Surrogate-model predictions

Calculations on Zr3AlN(001)/V3B2(201) with estimated r2SCAN+rVV10 yield a work of separation of 3.83 J/m².

With estimated r2SCAN+rVV10, we obtain for P4/nmm CuMnAs(100) on P63/mmc Ho(10-11) a work of separation of 2.81 J/m².

Calculations on R-3m PdCoO2(01-12) on Pnma Ni2Si(100) with estimated r2SCAN+rVV10 yield a work of separation of 2.31 J/m².

Calculations on TiN(100)/Rb2S(111) with estimated r2SCAN+rVV10 (remark: this method failed a lab check: work of separation) yield a work of separation of 0.28 J/m².

With estimated r2SCAN+rVV10, we obtain for the Al3Sc(111)/wolframite-structured InTaO4(010) interface (remark: this method failed a lab check: a work of adhesion's change between two substrates) a work of separation of 2.02 J/m².

Calculations on ZrB2(10-11)/cubic TaN(100) with estimated r2SCAN+rVV10 yield a work of separation of 3.13 J/m².

With estimated r2SCAN+rVV10, we obtain for Pm-3m LaMg(100) on I-42d CuPN2(101) (remark: this method failed a lab check: work of separation) a work of separation of 3.76 J/m².

Calculations on Ba3SnO(100)/VB(010) with estimated r2SCAN+rVV10 yield a work of separation of 1.87 J/m².

Calculations on WP2(010)/RbCl(100) with estimated r2SCAN+rVV10 (remark: this method failed a lab check: work of separation) yield a work of separation of 0.25 J/m².

Calculations on β-W(100)/V6Si5(010) with estimated r2SCAN+rVV10 yield a work of separation of 5.38 J/m².

Calculations on P63/mmc YCuO2(10-10) on F-43m BAs(111)B with estimated r2SCAN+rVV10 yield a work of separation of 0.89 J/m².

Calculations on the K(110)/Sn-terminated orthorhombic perovskite-structured CaSnO3(010) interface with estimated r2SCAN+rVV10 (remark: this method failed a lab check: a work of adhesion's change between two substrates) yield a work of separation of 1.31 J/m².

Calculations on the Cr(110)/TaN-terminated TaN(0001) (ε-TaN type) interface with estimated r2SCAN+rVV10 (remark: this method has passed no lab check, and failed one on pairs that react) yield a work of separation of 3.61 J/m².

Calculations on WC(10-10)/Ta3B2(100) with estimated r2SCAN+rVV10 yield a work of separation of 5.34 J/m².

With estimated r2SCAN+rVV10, we obtain for W2B(001)/Sr2ZnN2(001) (remark: this method failed a lab check: work of separation) a work of separation of 2.29 J/m².

Calculations on CdTe(110)/Cu3TaSe4(110) with estimated r2SCAN+rVV10 yield a work of separation of 0.53 J/m².

Calculations on P63/mmc Mg(10-10) on P63/mmc Tm(10-11) with estimated r2SCAN+rVV10 yield a work of separation of 1.86 J/m².

With estimated r2SCAN+rVV10, we obtain for the Fe(110)/TiO2(100) (rutile type) interface (remark: this method failed a lab check: a work of adhesion's change between two substrates) a work of separation of 1.59 J/m².

With estimated r2SCAN+rVV10, we obtain for P-1 Bi4O7(010) on Fmmm Rb2P3(111) a work of separation of 0.83 J/m².

With estimated r2SCAN+rVV10, we obtain for Cd(0001) on Mo2C(101) (ζ-Fe2N structure) (remark: this method has passed no lab check, and failed one on pairs that react) a work of separation of 2.2 J/m².

With estimated r2SCAN+rVV10, we obtain for Imma BaAg2(011) on Im-3m Cs(110) a work of separation of 0.4 J/m².

With estimated r2SCAN+rVV10, we obtain for PtSi(101)/SnTe(110) (remark: this method failed a lab check: work of separation) a work of separation of 1.23 J/m².

With estimated r2SCAN+rVV10, we obtain for Rb2S(110)/Bi2SiO5(100) a work of separation of 0.85 J/m².

Calculations on YNiBi(110)/Ca3PN(110) with estimated r2SCAN+rVV10 yield a work of separation of 1.31 J/m².